Learned estimates of DFT results for known or invented materials:

Within ML-r2SCAN+rVV10, glassy Hf-Al-Y-O-N (cation ratio Hf:Al:Y = 64:19:17, N/(N+O) = 0.5) (remark: a learned potential made the glass) is found to have a Young's modulus of 151 GPa.